Approximate values: calculated results with some random noise added.

Turning to I-42d CuAlTe2(110) on P63/mmc MoSe2(0001), the approximate r²SCAN+rVV10 with HSE06 band edges conduction offset (film less substrate) amounts to about 0.56 eV.
The predicted electron barrier from the first layer into the second for the In$_{x}$Ga$_{1-x}$P (x = 0.3125)/In$_{x}$Ga$_{1-x}$As (x = 0.0625) heterojunction on Al$_{0.5625}$Ga$_{0.4375}$As(001), using approximate HSE06 + spin-orbit coupling, is about -0.19 eV.
At the approximate PBE0 level, the binding energy (positive if they attract) (v_N(-1) + v_Si(-2) → v_N–v_Si(-3)) for a silicon–nitrogen divacancy (VSi–VN) in beta-silicon nitride (remark: v_Si can rearrange into a lower defect) is about 4.8 eV.
For the top of the highest hop in which the guest moves for Vac$_{\mathrm{O}}$-mediated C$_{\mathrm{O}}$ diffusion in Y$_{2}$O$_{3}$ (yttrium oxide) (Ia$\bar{3}$, bixbyite, doubly negative) (remark: At the highest saddle the closed shell isn't the lowest electronic state), the approximate DFT-r2SCAN value is 2.39 eV.
Using approximate DFT-HSE06, we find that the binding energy (positive if they attract) (between neutral defects) for F on S's site next to F on S's site in 2H-MoS2 (P63/mmc) is about -0.04 eV.
Density functional theory with approximate DFT-HSE06 puts the partition energy (inside In0.25Ga0.75N less inside GaN) for Cd_Ga or Cd_In at the In$_{0.25}$Ga$_{0.75}$N/GaN(0001) interface (impurity sheet density 2.85×10¹⁴ cm⁻²) (remark: a nearly equal site gives another shift) at about -0.1 eV.
We consider scandium incorporated on aluminum, gallium or indium sites at the interface between In$_{0.5}$Al$_{0.5}$P and the In$_{0.5}$Ga$_{0.5}$P(001) substrate (impurity sheet density 0.78×10¹⁴ cm⁻²), for which the approximate DFT-r2SCAN segregation energy (from the interior of In0.5Ga0.5P) is 0.00 eV.
Within the approximate DFT-r2SCAN approximation, the segregation energy (from the interior of In0.5Al0.5P) for interstitial H at the In$_{0.5}$Al$_{0.5}$P/In$_{0.5}$Ga$_{0.5}$P(001) interface (impurity sheet density 1.55×10¹⁴ cm⁻²) takes the value about -0.07 eV.
When Bi in place of Ge or Si at the interface of Ge on Si(111) (1.95×10¹⁴ per cm²) is treated with approximate DFT-r2SCAN, the segregation energy (from the interior of Si) is 0.05 eV.
Entry for S$_{\mathrm{i}}$ migration in BeO (beryllium oxide) (P6$_{3}$mc, wurtzite, doubly positive): approximate DFT-HSE06 migration barrier (along [1 1 0]) = about 1.04 eV.
The approximate r²SCAN+rVV10 with HSE06 band edges value of the hole barrier from the lower sheet into the upper for an In2Se3-up/BiTeI heterobilayer (remark: this method failed a lab check: barrier for holes) is about 0.97 eV.
The hole barrier from the lower sheet into the upper for ZrSe3 on PdSe2 (remark: this method failed a lab check: barrier for holes), according to approximate r²SCAN+rVV10 with HSE06 band edges, is about -0.26 eV.
Within the approximate DFT-r2SCAN approximation, the lowest energy found relative to the nearest pair (charge +2, 4.54 Å apart) for the O-C pair (ON–CGa) in hexagonal gallium nitride takes the value about 1.00 eV.
Entry for O incorporated on the N sublattice (ON) in BN (boron nitride) (F$\bar{4}$3m): approximate DFT-HSE06 metastable transition level above valence band (0/-1) = 5.53 eV.
